| compound | functional | remark | n-SBH [eV] |
|---|---|---|---|
| vacancy-ordered double perovskite Cs<sub>2</sub>ZrCl<sub>6</sub>(111) with a face-centered cubic Ag(111) overlayer | ML-r2SCAN+rVV10 with HSE06 band edges | this method failed a lab check | 1.0 |
| P63/mmc Hf(10-11) on I41/a BaMoO4(001) | ML-r2SCAN+rVV10 with HSE06 band edges | this method failed a lab check | 0.6 |
| half-Heusler HoNiSb(110) with a tetragonal ZrS(001) overlayer, coincidence cell 2 | ML-r2SCAN+rVV10 with HSE06 band edges | this method failed a lab check; 4f levels left out | 0.2 |
| cubic AlAs(110) with an orthorhombic YSi(010) overlayer | ML-r2SCAN+rVV10 with HSE06 band edges | this method failed a lab check | 0.9 |
| cubic PtP<sub>2</sub>(100) with a tetragonal MnIr(112) overlayer | ML-r2SCAN+rVV10 with HSE06 band edges | this method failed a lab check | 1.1 |
| R-3 Mo3Te4(10-11) on R-3m BaSiF6(10-10) | ML-r2SCAN+rVV10 with HSE06 band edges | this method failed a lab check | 4.5 |
| Pm-3m PrMg(111) on P-3m1 PtS2(0001) | ML-r2SCAN+rVV10 with HSE06 band edges | this method failed a lab check; 4f levels left out | 0.7 |
| tetragonal CuAlS<sub>2</sub>(101) with a monoclinic NbAs<sub>2</sub>(20-1) overlayer | ML-r2SCAN+rVV10 with HSE06 band edges | this method failed a lab check | 1.8 |
| h-YInO<sub>3</sub>(10-10) with a cubic Laves phase HfMo<sub>2</sub>(100) overlayer | ML-r2SCAN+rVV10 with HSE06 band edges | this method failed a lab check | 0.2 |
| P63/mmc Be(10-11) on C2/c SrSiO3(10-1) | ML-r2SCAN+rVV10 with HSE06 band edges | this method failed a lab check | 1.8 |
| cubic Cu<sub>3</sub>TaS<sub>4</sub>(110) with an α2-Ti<sub>3</sub>Al(0001) overlayer | ML-r2SCAN+rVV10 with HSE06 band edges | this method failed a lab check | 1.0 |
| cubic BaF<sub>2</sub>(110) with a bcc Nb(110) overlayer | ML-r2SCAN+rVV10 with HSE06 band edges | this method failed a lab check | 2.0 |
| tetragonal CdZnTe<sub>2</sub>(100) [zincblende (110)] with a hexagonal AuSn(10-11) overlayer | ML-r2SCAN+rVV10 with HSE06 band edges | this method failed a lab check | 0.9 |
| zinc-blende BeTe(110) with a hexagonal Hf(10-10) overlayer | ML-r2SCAN+rVV10 with HSE06 band edges | this method failed a lab check | 1.0 |
| hexagonal LiO(11-20) with a tetragonal Sn(110) overlayer, coincidence cell 3 | ML-r2SCAN+rVV10 with HSE06 band edges | this method failed a lab check | 1.6 |
| P-62m Pt2Ge(11-21) on C2/m Al2O3(100) | ML-r2SCAN+rVV10 with HSE06 band edges | this method failed a lab check | 3.2 |
| trigonal BaSb<sub>2</sub>O<sub>6</sub>(11-20) with an orthorhombic Cu<sub>2</sub>GeTe<sub>3</sub>(101) overlayer | ML-r2SCAN+rVV10 with HSE06 band edges | this method failed a lab check | 1.3 |
| cubic BaO(100) with a tetragonal CuAu(110) overlayer | ML-r2SCAN+rVV10 with HSE06 band edges | this method failed a lab check | 1.2 |
| cubic InP(110) with a tetragonal TaP(001) overlayer | ML-r2SCAN+rVV10 with HSE06 band edges | this method failed a lab check | 0.5 |
| cubic GaAs(110) with an α-Ta(100) overlayer | ML-r2SCAN+rVV10 with HSE06 band edges | this method failed a lab check | 0.8 |
| rhombohedral Ge<sub>4</sub>As<sub>2</sub>Te<sub>7</sub>(0001) with a L21 Co<sub>2</sub>FeAl(110) overlayer | ML-r2SCAN+rVV10 with HSE06 band edges | this method failed a lab check | 0.1 |
| cubic LaAlO<sub>3</sub>(110) with a rutile IrO<sub>2</sub>(100) overlayer | ML-r2SCAN+rVV10 with HSE06 band edges | this method failed a lab check | 2.2 |
| orthorhombic Ag<sub>3</sub>PS<sub>4</sub>(010) with a L12 HfIr<sub>3</sub>(110) overlayer | ML-r2SCAN+rVV10 with HSE06 band edges | this method failed a lab check | 1.4 |
| β-PbF<sub>2</sub>(111) with a face-centered cubic Ag(111) overlayer, coincidence cell 3 | ML-r2SCAN+rVV10 with HSE06 band edges | this method failed a lab check | 1.9 |